Estimated by a model fitted to DFT

With ML-estimated r2SCAN+rVV10, we obtain for trigonal GaPO4 (10-10) with a cubic Pd3Sn (111) overlayer (remark: this method failed a lab check: work of separation) a work of separation (WoS) of 0.6 J/m².
With ML-estimated r2SCAN+rVV10, we obtain for Au(111) on GaN(10−10) (wurtzite structure) (remark: this method failed its lab check) an interfacial cleavage energy of 1.6 J/m².
Calculations on hexagonal Ti3AlC2 (0001) with a tetragonal Zr3Si (110) overlayer with ML-estimated r2SCAN+rVV10 yield a work of separation (WoS) of 3.7 J/m².
Calculations on hexagonal CdBr2 (0001) [4H polytype] with a cubic Pb (100) overlayer with ML-estimated r2SCAN+rVV10 (remark: this method failed a lab check: work of separation) yield a work of separation (WoS) of 0.3 J/m².
Calculations on hexagonal Ru7B3 (10-10) with an orthorhombic ZrGe (001) overlayer with ML-estimated r2SCAN+rVV10 yield a work of separation (WoS) of 3.5 J/m².
Calculations on orthorhombic NaAlF4 (010) with a cubic HfMo2 (110) overlayer with ML-estimated r2SCAN+rVV10 (remark: this method failed a lab check: work of separation) yield a work of separation (WoS) of 0.6 J/m².
With ML-estimated r2SCAN+rVV10, we obtain for P-62m Pd2Ge(10-10) on I4/mmm VNi3(001) a work of separation (WoS) of 4.2 J/m².
Calculations on orthorhombic BiCuS2 (001) with a tetragonal NbPd3 (001) overlayer with ML-estimated r2SCAN+rVV10 (remark: this method failed a lab check: work of separation) yield a work of separation (WoS) of 2.2 J/m².